Estimates for ideal, clean interfaces

Task: estimate the ML-predicted r2SCAN+rVV10 result for I41/amd Sn(110) on Im-3m Cs(110).
Answer: ideal work of separation 0.85 J/m^2

Q: What does ML-predicted r2SCAN+rVV10 give for cubic LaN (100) on cubic NaCl (110)?
A: The ideal work of separation is 0.39 J/m^2.

Task: estimate the ML-predicted r2SCAN+rVV10 result for trigonal TiSe2 (0001) on monoclinic HgCdO2 (010) (remark: this method failed a lab check: work of separation).
Answer: ideal work of separation 0.44 J/m^2

Task: estimate the ML-predicted r2SCAN+rVV10 result for P4/mmm TiAlN2(001) [rock salt (100)] on Pnma CaH2(001) (remark: this method failed a lab check: work of separation).
Answer: ideal work of separation 1.26 J/m^2